Surrogate-model predictions for real and hypothetical materials:

ML-DFT-r2SCAN run on monoclinic SiS₂ (silicon disulfide) (P2₁/c), (001) facet finished: E_vac − E_VBM = 6.73 eV
ML-r2SCAN+U run on (0001) trigonal Na₂Ni₂Ti₂O₇ surface (P3̄1m) finished: E_vac − E_VBM = 3.31 eV